Predictions of a model fitted to DFT for real and hypothetical materials (not simulated directly)

At the ML-r2SCAN+rVV10 level, Fm-3m SrSe(100)/R-3m CuAlO2(01-12) (remark: this method failed a lab check) shows a work of separation of 0.56 J/m².
At the ML-r2SCAN+rVV10 level, Cmcm VB(111)/F-43m ErAuSn(110) (remark: this method failed a lab check) shows a work of separation of 2.78 J/m².
At the ML-r2SCAN+rVV10 level, C2/m NiPS3(001) on Fm-3m Rb2SnCl6(110) (remark: this method failed a lab check) shows a work of separation of 0.20 J/m².
According to ML-r2SCAN+rVV10, Fd-3m PrMg2(111)/Imma Zn2SnO4(101) [spinel (111)] (remark: this method failed a lab check) has a work of separation of 3.20 J/m².
According to ML-r2SCAN+rVV10, Pm-3m NiAl(110) on Pm-3m LuMg(110) (remark: this method failed a lab check) has a work of separation of 2.89 J/m².
At the ML-r2SCAN+rVV10 level, P-31m Ta2N(11-2-1)/R-3 CaSnF6(01-12) (remark: this method failed a lab check) shows a work of separation of 2.42 J/m².
According to ML-r2SCAN+rVV10, Fm-3m Co2MnSi(111)/Pm-3m SrTiO3(110) (remark: this method failed a lab check) has a work of separation of 1.85 J/m².
At the ML-r2SCAN+rVV10 level, P-6m2 WC(10-10) on P63/m Nb3Te4(10-10) (remark: this method failed a lab check) shows a work of separation of 1.83 J/m².
According to ML-r2SCAN+rVV10, P4/mmm MnIr(112)/Fd-3m Gd2Sn2O7(110) (remark: this method failed a lab check) has a work of separation of 1.68 J/m².
According to ML-r2SCAN+rVV10, Cmce Ga(001)/I-42d CuGaSe2(110) (remark: this method failed a lab check) has a work of separation of 0.78 J/m².
According to ML-r2SCAN+rVV10, Cmcm ScSi(111) on F-43m CdS(111)A (remark: this method failed a lab check) has a work of separation of 1.24 J/m².
At the ML-r2SCAN+rVV10 level, Fdd2 Sr3P4(110)/F-43m GaAs(111)B (remark: this method failed a lab check) shows a work of separation of 1.11 J/m².
At the ML-r2SCAN+rVV10 level, I4/mmm WSi2(001)/Aea2 Si2CN4(100), fit 2 (remark: this method failed a lab check) shows a work of separation of 1.74 J/m².
At the ML-r2SCAN+rVV10 level, Fd-3m Co3O4(100) on I41/a SrWO4(001) (remark: this method failed a lab check) shows a work of separation of 1.76 J/m².
At the ML-r2SCAN+rVV10 level, Pnma Sr2Sn(100)/Fm-3m Li2O(111), fit 2 (remark: this method failed a lab check) shows a work of separation of 0.49 J/m².
According to ML-r2SCAN+rVV10, P-3m1 SrZn2As2(10-11) on P-4m2 BGaP2(100) [zincblende (110)] (remark: this method failed a lab check) has a work of separation of 0.71 J/m².
At the ML-r2SCAN+rVV10 level, P-3m1 MgO2H2(0001)/P-3m1 SrZn2P2(0001) (remark: this method failed a lab check) shows a work of separation of 0.43 J/m².
At the ML-r2SCAN+rVV10 level, P4/mmm CuAu(101) on P63mc AlN(10-10) (remark: this method failed a lab check) shows a work of separation of 1.91 J/m².
At the ML-r2SCAN+rVV10 level, I4/mcm KN3(001)/Fm-3m Al(111) (remark: this method failed a lab check) shows a work of separation of 0.71 J/m².
According to ML-r2SCAN+rVV10, Pnma SrHfO3(001)/Pmc2_1 ScAlN2(010) [wurtzite (10-10)] (remark: this method failed a lab check) has a work of separation of 2.01 J/m².
At the ML-r2SCAN+rVV10 level, Pmn21 Cu2ZnSiS4(010) on Fm-3m Cu(100), fit 3 (remark: this method failed a lab check) shows a work of separation of 1.29 J/m².
At the ML-r2SCAN+rVV10 level, I4/mmm Pt2Si(100)/I-42d CuGaS2(101) (remark: this method failed a lab check) shows a work of separation of 1.30 J/m².
At the ML-r2SCAN+rVV10 level, R-3c LaCuO3(10-14)/P4/nmm AgLaOS(001) (remark: this method failed a lab check) shows a work of separation of 1.42 J/m².
According to ML-r2SCAN+rVV10, P4_2/mnm TiO2(110)/R-3c TeO3(10-11) (remark: this method failed a lab check) has a work of separation of 1.59 J/m².